All results below come from a machine-learned surrogate that estimates what the named method would give; none is a calculation or measurement. Some random noise has been added.

The relaxed separation work (lower of the values for leaving the impurity on the film or on the substrate) that ML-predicted r2SCAN meta-GGA assigns to Au(111) on rock salt-structured NbN(001) with boron impurities at 1.9e14 cm⁻² where the two meet (remark: not checked against measurements) is 1.43 J m-2.
For Ag(111) on TiSi₂(111) (C49 type) with 3.9 atoms/nm² of nitrogen trapped beneath the film (remark: this method has passed no lab check, and failed one on pairs that react), ML-predicted r²SCAN+rVV10 gives the relaxed work of separation as about 1.34 J m-2.
Property: film-substrate work of separation (including relaxation, with the impurity remaining on the surface where it is more stable); system: Ga(010)/rutile-structured MgF₂(110) with an amount of zirconium equivalent to 1.50 ML between film and substrate (remark: this method failed a lab check: a work of adhesion's change between two substrates); ML-predicted r²SCAN+rVV10 value: 0.9 J m-2.
If ML-predicted r²SCAN+rVV10 is used for Sr(001) on Zr-terminated aluminium diboride-structured ZrB₂(0001) with 8.7 atoms of sulfur per square nanometre trapped beneath the film (remark: this method has passed no lab check, and failed one on pairs that react), the resulting relaxed film-substrate work of separation is 0.93 J m-2.
For reference, the ML-predicted r²SCAN+rVV10 relaxed film-substrate work of separation for the In(101)-on-rock salt-structured VC(001) interface carrying boron at 0.89 monolayer coverage (remark: this method has passed no lab check, and failed one on pairs that react) is 1.4 J m-2.
We consider the interface between Cu(001) and C-terminated tungsten carbide-structured WC(0001) containing chlorine at 2.9 atoms per nm² (remark: this method has passed no lab check, and failed one on pairs that react), for which the ML-predicted r²SCAN+rVV10 relaxed work of separation is 2.83 J m-2.
The ML-predicted r2SCAN meta-GGA result for the interfacial work of separation (both surfaces relaxed, impurity retained by the one that binds it more strongly) of Ir(111) on HfO₂(110) (polar orthorhombic hafnia type) with fluorine at 8.2 atoms per nm² where the two meet (remark: not checked against measurements) is about 1.4 J m-2.
We consider an overlayer of Sr(111) on TaN-terminated ε-Fe2N-structured Ta₂N(1̄21̄1) with hydrogen at a dose of 1.3e15 cm^-2 at the buried interface (remark: not checked against measurements), for which the ML-predicted r2SCAN meta-GGA work of adhesion (energy per area to part the interface into relaxed surfaces, leaving the impurity where the energy is lower) is 1.3 J m-2.
For α-MoB-structured WB(110) covered first with an amount of boron equivalent to 0.56 ML and then with NiAl(110) (remark: not checked against measurements), ML-predicted r2SCAN meta-GGA gives the work of separation (relaxed, with the impurity staying on whichever surface gives the lower energy) as 2.8 J m-2.
ML-predicted r²SCAN+rVV10 relaxed separation energy per unit area for the Ag(001)/TaN(110) (rock salt type) boundary decorated with boron at 11.0 atoms per nm² (remark: this method has passed no lab check, and failed one on pairs that react): about 2.0 J m-2.
The relaxed interfacial work of separation obtained with ML-predicted r²SCAN+rVV10 for Rh(001) on anti-rutile-structured Ti₂N(111) with a sheet density of 1.0e15 oxygen atoms per cm² trapped beneath the film (remark: this method has passed no lab check, and failed one on pairs that react) is 1.3 J m-2.
Our ML-predicted r2SCAN meta-GGA estimate of the separation energy per unit area (after relaxation, impurity kept on the side that minimizes the energy) for the CuZn(110)/Co2Si-structured Ni₂Si(210) junction incorporating a sheet density of 8.9e14 fluorine atoms per cm² (remark: not checked against measurements) is 0.7 J m-2.
Entry for Pd-terminated delafossite-structured PdCoO₂(0001) coated with Mo(110), with oxygen at a dose of 1.0e15 cm^-2 at the boundary (remark: this method has passed no lab check, and failed one on pairs that react): ML-predicted r²SCAN+rVV10 interfacial work of separation = 2.3 J m-2.
Method: ML-predicted r²SCAN+rVV10; property: relaxed work of separation; structure: the Pd(001)/ZrO₂(101) (tetragonal zirconia type) interface with carbon at an areal density of 5.5 nm^-2 (remark: this method failed a lab check: a work of adhesion's change between two substrates); value: 0.94 J m-2.
